Hf13.7Te11.2Y10.2O65 glass | ML-r²SCAN with HSE06's shift (remark: a learned potential made the glass; this method failed a lab check) | n at 633 nm 2.062
Sn21.7Al12.3Zn2.2O63.9 glass | ML-r²SCAN with HSE06's shift (remark: a learned potential made the glass; this method failed a lab check) | n at 633 nm 1.953
melt-quenched amorphous Ti0.84Zn0.09Ge0.07O1.91 | ML-r²SCAN with HSE06's shift (remark: a learned potential made the glass; this method failed a lab check) | n at 633 nm 2.353
amorphous Y49Hf33La16Al2 oxide | ML-r²SCAN with HSE06's shift (remark: a learned potential made the glass; this method failed a lab check) | n at 633 nm 2.021
Zr23.2Al7.8P3.1O65.9 glass | ML-r²SCAN with HSE06's shift (remark: a learned potential made the glass; this method failed a lab check) | n at 633 nm 2.030
La22.7Zr18.6O34.1N24.7 glass | ML-r²SCAN with HSE06's shift (remark: a learned potential made the glass; this method failed a lab check) | n at 633 nm 2.418
Zr31.7Hf1.7O66.7 glass | ML-r²SCAN with HSE06's shift (remark: a learned potential made the glass; this method failed a lab check) | n at 633 nm 2.204
In22.1Zn8.9Ta7.7O61.3 glass | ML-r²SCAN with HSE06's shift (remark: a learned potential made the glass; this method failed a lab check) | n at 633 nm 2.098
Ta17Hf6.3Ge5Zn3.2O68.5 glass | ML-r²SCAN with HSE06's shift (remark: a learned potential made the glass; this method failed a lab check) | n at 633 nm 2.030
W17.6La11.8O70.6 glass | ML-r²SCAN with HSE06's shift (remark: a learned potential made the glass; this method failed a lab check) | n at 633 nm 1.938
Si19.4La13.8P2.1O64.7 glass | ML-r²SCAN with HSE06's shift (remark: a learned potential made the glass; this method failed a lab check) | n at 633 nm 1.735
amorphous Si51B37Al12 oxynitride with 13% N | ML-r²SCAN with HSE06's shift (remark: a learned potential made the glass; this method failed a lab check) | n at 633 nm 1.535
In26Al6.3Si5.1Zn2O60.6 glass | ML-r²SCAN with HSE06's shift (remark: a learned potential made the glass; this method failed a lab check) | n at 633 nm 1.951
melt-quenched amorphous Si0.8W0.1La0.1O2.05 | ML-r²SCAN with HSE06's shift (remark: a learned potential made the glass; this method failed a lab check) | n at 633 nm 1.581
Hf16.2La12.9Si11.3O29.8N29.8 glass | ML-r²SCAN with HSE06's shift (remark: a learned potential made the glass; this method failed a lab check) | n at 633 nm 2.252
Mg21Si17.6K3.4O58 glass | ML-r²SCAN with HSE06's shift (remark: a learned potential made the glass; this method failed a lab check) | n at 633 nm 1.578